Properties predicted by machine learning for real and hypothetical materials (not calculations)

Q: What does ML-r2SCAN+rVV10 give for F-43m GaAs(110) on Fm-3m LaN(100) (remark: this method failed a lab check)?
A: The work of separation W_sep is 0.7 J m-2.

Task: estimate the ML-r2SCAN+rVV10 result for a Pt₂Si(101) [I4/mmm]/Ge(100) [Fd3̄m] junction (remark: this method failed a lab check).
Answer: work of separation W_sep 2.2 J m-2

Task: estimate the ML-r2SCAN+rVV10 result for a LaTe(100) [Fm3̄m]/LaAlO₃(112̄0) [R3̄c] junction (remark: this method failed a lab check).
Answer: work of separation W_sep 0.9 J m-2

Q: What does ML-r2SCAN+rVV10 give for an AgAlO₂(101̄0) [P6₃/mmc]/Cu₃Au(100) [Pm3̄m] junction (remark: this method failed a lab check)?
A: The work of separation W_sep is 1.6 J m-2.

Q: What does ML-r2SCAN+rVV10 give for a Fe(100) [Im3̄m]/Ti₅Si₃(101̄0) [P6₃/mcm] junction (remark: this method failed a lab check)?
A: The work of separation W_sep is 4.3 J m-2.

Q: What does ML-r2SCAN+rVV10 give for a SnO₂(100) [P4₂/mnm]/WSe₂(0001) [P6₃/mmc] junction (remark: this method failed a lab check)?
A: The work of separation W_sep is 0.3 J m-2.

Q: What does ML-r2SCAN+rVV10 give for a K₂HgO₂(001) [I4/mmm]/MoTe₂(0001) [P6₃/mmc] junction (remark: this method failed a lab check)?
A: The work of separation W_sep is 0.3 J m-2.

Task: estimate the ML-r2SCAN+rVV10 result for C2/c CaAl4O7(110) on Fd-3m Si(100) (remark: this method failed a lab check).
Answer: work of separation W_sep 1.8 J m-2